Al₃Mn [I4/mmm, No. 139] by ML-r2SCAN -> d ln M/d ln V 1.3
CoGaCr4O8 [F-43m] by ML-r2SCAN and PBEsol+U -> maximum polar-mode LO frequency ωLO 689 1/cm
MnPtSnTi [F-43m, No. 216] by ML-r2SCAN -> product of resistivity and mean free path 19 ×10⁻¹⁶ Ω m²
Ag₂Bi₂Br₉Tl [P321, No. 150] by ML-r2SCAN+rVV10 -> spacing of the two lowest CBs 0.2 eV
Au₂Ni₅O₈ [I4/mmm, No. 139] by ML-HSE06 -> birefringence δ 0.21
amorphous 56.7ZnO-32.2ZrO₂-11.1Ga₂O₃ (mol%) by ML-r2SCAN+rVV10 (remark: a learned potential made the glass) -> average bond distance 2.02 Å
Ba₂O₁₂Ta₂Ti₂Zn [Pnnn, No. 48] by ML-HSE06, on the structure from r2SCAN+U, of the electrons alone, at long wavelengths -> birefringence δ 0.05
SrIrGe2Ga [P4/mmm] by ML-r2SCAN -> interband imaginary permittivity ε″ at 1.25 eV 22
KH(100) [Fm-3m] on a Bi₂MgO₆(100) [P4₂/mnm] substrate by ML-r2SCAN+rVV10 -> interfacial dipole energy -3.2 eV
B₃₄H₃₀N₄O₁₂ [P-1, No. 2] by ML-r2SCAN+SOC -> conduction band spin splitting parameter αc 0.000 eV Å
Ge₂OY₄ [P2₁/m, No. 11] by ML-r2SCAN -> σ_abs/V for a small spherical nanoparticle in water at λ = 400–700 nm 15 μm²/μm³
Br₃InRb [P-3, No. 147] by ML-r2SCAN+rVV10 and r2SCAN -> total infrared absorption intensity 400 km/mol